InAlAs (87.5% In)/InP heterojunction, coherently strained to (001)-oriented In$_{0.625}$Al$_{0.375}$As by ML-HSE06 with spin–orbit coupling (remark: this method failed a lab check) => conduction band offset of InP with respect to In$_{0.875}$Al$_{0.125}$As 0.3 eV
InGaN (25% In)/AlGaN (37.5% Al) heterojunction, coherently strained to (0001)-oriented In$_{0.1875}$Ga$_{0.8125}$N by ML-HSE06 with spin–orbit coupling (remark: this method failed a lab check) => conduction band offset of Al$_{0.375}$Ga$_{0.625}$N with respect to In$_{0.25}$Ga$_{0.75}$N 1.0 eV
In$_{0.5}$Al$_{0.4375}$Ga$_{0.0625}$P/In$_{0.875}$Al$_{0.125}$As$_{0.375}$P$_{0.625}$ heterojunction, coherently strained to (001)-oriented In$_{0.5}$Ga$_{0.5}$As by ML-HSE06 with spin–orbit coupling (remark: this method failed a lab check) => conduction band offset of In$_{0.875}$Al$_{0.125}$As$_{0.375}$P$_{0.625}$ with respect to In$_{0.5}$Al$_{0.4375}$Ga$_{0.0625}$P -0.3 eV
AlAsSb (81.25% Sb)/AlAsP (18.75% P) heterojunction, coherently strained to (001)-oriented GaAs by ML-HSE06 with spin–orbit coupling (remark: this method failed a lab check) => conduction band offset of AlAs$_{0.8125}$P$_{0.1875}$ with respect to AlAs$_{0.1875}$Sb$_{0.8125}$ 0.0 eV
In$_{0.625}$Al$_{0.125}$Ga$_{0.25}$P/InAlP (93.75% In) heterojunction, coherently strained to (001)-oriented InP by ML-HSE06 with spin–orbit coupling (remark: this method failed a lab check) => conduction band offset of In$_{0.9375}$Al$_{0.0625}$P with respect to In$_{0.625}$Al$_{0.125}$Ga$_{0.25}$P -0.1 eV
In0.0625Al0.9375As0.3125Sb0.6875/Al0.625Ga0.375Sb on GaSb(001) by ML-HSE06 with spin–orbit coupling (remark: this method failed a lab check) => conduction band offset of Al$_{0.625}$Ga$_{0.375}$Sb with respect to In$_{0.0625}$Al$_{0.9375}$As$_{0.3125}$Sb$_{0.6875}$ 0.2 eV
InAs0.625P0.375/Al0.4375Ga0.5625As0.125Sb0.875 on GaSb(001) by ML-HSE06 with spin–orbit coupling (remark: this method failed a lab check) => conduction band offset of Al$_{0.4375}$Ga$_{0.5625}$As$_{0.125}$Sb$_{0.875}$ with respect to InAs$_{0.625}$P$_{0.375}$ 1.0 eV
AlGaP (12.5% Al)/In$_{0.0625}$Al$_{0.125}$Ga$_{0.8125}$P$_{0.875}$Sb$_{0.125}$ heterojunction, coherently strained to (110)-oriented Al$_{0.6875}$Ga$_{0.3125}$P by ML-HSE06 with spin–orbit coupling (remark: this method failed a lab check) => conduction band offset of In$_{0.0625}$Al$_{0.125}$Ga$_{0.8125}$P$_{0.875}$Sb$_{0.125}$ with respect to Al$_{0.125}$Ga$_{0.875}$P -0.2 eV